Estimates for ideal, clean interfaces

* film of HfGe2(001) (Cmcm) on ScS(100) (Fm-3m): ML-predicted r2SCAN+rVV10 work of separation W_sep 1.44 J m-2
* Y(0001) on V-ended VB2(0001) (aluminium diboride structure): ML-predicted r2SCAN+rVV10 (remark: this method has passed no lab check, and failed one on pairs that react) work of separation W_sep 3.28 J m-2
* film of Pt2Si(100) (I4/mmm) on TiB2(0001) (P6/mmm): ML-predicted r2SCAN+rVV10 work of separation W_sep 5.03 J m-2
* film of Ca(111) (Fm-3m) on BeS(100) (F-43m): ML-predicted r2SCAN+rVV10 (remark: this method failed a lab check: work of separation) work of separation W_sep 1.37 J m-2
* film of CrB(021) (Cmcm) on TiS3(001) (P2_1/m): ML-predicted r2SCAN+rVV10 (remark: this method failed a lab check: work of separation) work of separation W_sep 3.55 J m-2
* R-3m B13C2(01-15) on Cmcm VB(010): ML-predicted r2SCAN+rVV10 work of separation W_sep 4.8 J m-2
* film of MnSb(10-10) (P6_3/mmc) on YCuS2(100) (Pnma): ML-predicted r2SCAN+rVV10 (remark: this method failed a lab check: work of separation) work of separation W_sep 0.61 J m-2
* film of RuO2(110) (P4_2/mnm) on TaIr3(100) (Pm-3m): ML-predicted r2SCAN+rVV10 work of separation W_sep 3.81 J m-2
* CoAl(110)/Sc2Si2O7(110) interface: ML-predicted r2SCAN+rVV10 (remark: this method failed a lab check: a work of adhesion's change between two substrates) work of separation W_sep 0.81 J m-2
* film of W2C(010) (Pbcn) on Ge(111) (Fd-3m): ML-predicted r2SCAN+rVV10 (remark: this method failed a lab check: work of separation) work of separation W_sep 2.95 J m-2
* film of Rh(100) (Fm-3m) on Pt2Si(112) (I4/mmm): ML-predicted r2SCAN+rVV10 work of separation W_sep 4.1 J m-2
* film of Ta2C(0001) (P-3m1) on MoS2(0001) (P6_3/mmc): ML-predicted r2SCAN+rVV10 (remark: this method failed a lab check: work of separation) work of separation W_sep 2.29 J m-2
* film of ZrSiS(001) (P4/nmm) on SrTiO3(100) (Pm-3m): ML-predicted r2SCAN+rVV10 (remark: this method failed a lab check: work of separation) work of separation W_sep 0.58 J m-2
* film of CrB(111) (Cmcm) on LiI(110) (Fm-3m): ML-predicted r2SCAN+rVV10 (remark: this method failed a lab check: work of separation) work of separation W_sep 0.51 J m-2
* La(001) on IrO2(101) (rutile structure): ML-predicted r2SCAN+rVV10 (remark: this method has passed no lab check, and failed one on pairs that react) work of separation W_sep 4.96 J m-2
* film of Li(100) (Im-3m) on ScNi2(110) (Fd-3m): ML-predicted r2SCAN+rVV10 work of separation W_sep 2.23 J m-2
* film of Co(0001) (P6_3/mmc) on Mo3B2(110) (P4/mbm): ML-predicted r2SCAN+rVV10 work of separation W_sep 5.66 J m-2
* film of HfN(100) (Fm-3m) on Al2O3(100) (C2/m): ML-predicted r2SCAN+rVV10 (remark: this method failed a lab check: work of separation) work of separation W_sep 0.77 J m-2
* film of BiTaO4(110) (Pnna) on AlN(10-10) (P6_3mc): ML-predicted r2SCAN+rVV10 work of separation W_sep 1.9 J m-2
* film of Sr(10-10) (P6_3/mmc) on NbIr(101) (P4/mmm): ML-predicted r2SCAN+rVV10 work of separation W_sep 2.07 J m-2
* film of GaN(111)A (F-43m) on SiC(111)B (F-43m): ML-predicted r2SCAN+rVV10 work of separation W_sep 7.54 J m-2
* R-3m SrCN2(01-12) on P-31m Li2ZrF6(10-11): ML-predicted r2SCAN+rVV10 work of separation W_sep 0.48 J m-2
* film of SrZn2P2(0001) (P-3m1) on La2O3(0001) (P-3m1): ML-predicted r2SCAN+rVV10 work of separation W_sep 1.51 J m-2
* Pmn21 TaIrTe4(001) on P21/c ZrO2(111): ML-predicted r2SCAN+rVV10 (remark: this method failed a lab check: work of separation) work of separation W_sep 0.41 J m-2